Output of a DFT surrogate for possibly hypothetical materials (not first-principles results).

Ba2AgZn4Al3 (space group P-4m2, no. 115) / ML-DFT-r2SCAN / C11 94 GPa
Mn2(SO4)(OH)2 (space group C2/c, no. 15) / ML-r2SCAN+U / C11 122 GPa
YZrAg4 (space group P4/mmm, no. 123) / ML-DFT-r2SCAN / C11 114 GPa
Lu4TaAs3Se8S8 (space group C2/c, no. 15) / ML-r2SCAN+rVV10 / C11 58 GPa
Zn2Al3CrO8 (space group R-3m) / ML-r2SCAN+U / C11 364 GPa
Y4Co7Si6 (space group Im-3m, no. 229) / ML-DFT-r2SCAN / C11 229 GPa
Sr2P7Br (space group P2_13, no. 198) / ML-r2SCAN+rVV10 / C11 49 GPa
Li6GaH8Pd5Au2 (space group R3m, no. 160) / ML-DFT-r2SCAN / C11 150 GPa
Ca2CuO2I2 (space group P4/mnc, no. 128) / ML-r2SCAN+U / C11 122 GPa
CuTlS4 (space group P-1, no. 2) / ML-r2SCAN+rVV10 / C11 54 GPa
KHfF5 (space group P21212) / ML-DFT-r2SCAN / C11 77 GPa
Mg4HfIn7 (space group P-3m1, no. 164) / ML-DFT-r2SCAN / C11 78 GPa
HfZr2Co4Al (space group R-3m, no. 166) / ML-DFT-r2SCAN / C11 270 GPa
Ta3Te2Se4 (space group P3m1, no. 156) / ML-r2SCAN+rVV10 / C11 134 GPa
CsGaUO2(AsO4)2 (space group P-1, no. 2) / ML-DFT-r2SCAN / C11 55 GPa
Rb2CrO4 (space group Pnma) / ML-DFT-r2SCAN / C11 46 GPa
TiAlCr8W5 (space group C2/m) / ML-DFT-r2SCAN / C11 416 GPa
MoPd2Pt (space group I-4m2, no. 119) / ML-DFT-r2SCAN / C11 357 GPa
CaCs2Fe3 (space group P4/mmm, no. 123) / ML-DFT-r2SCAN / C11 40 GPa
Y2NiAu (space group P21/m) / ML-DFT-r2SCAN / C11 111 GPa
Ca3AlO (space group Pm-3m, no. 221) / ML-r2SCAN+rVV10 / C11 86 GPa
La6Zn3CoIr2 (space group F-43m, no. 216) / ML-DFT-r2SCAN / C11 88 GPa
AuAg5Rh7 (space group Imm2) / ML-DFT-r2SCAN / C11 289 GPa
C6K2O2F4 (space group P21/c) / ML-r2SCAN+rVV10 / C11 31 GPa
ScNb2N2 (space group P-3m1, no. 164) / ML-DFT-r2SCAN / C11 414 GPa
Y6Ga2P (space group P-62m, no. 189) / ML-DFT-r2SCAN / C11 110 GPa
Ga2Ni2Pd5Rh5 (space group R3m, no. 160) / ML-DFT-r2SCAN / C11 333 GPa
Sr3Co4Al2 (space group P-6m2) / ML-DFT-r2SCAN / C11 94 GPa
AgGaSeS (space group Cc, no. 9) / ML-DFT-r2SCAN / C11 93 GPa
LaAs3Mg4 (space group Pm-3n) / ML-DFT-r2SCAN / C11 100 GPa
NiPt5S8 (space group P4/mmm, no. 123) / ML-DFT-r2SCAN / C11 188 GPa
Y2Ge3O9 (space group P-1, no. 2) / ML-r2SCAN+U / C11 236 GPa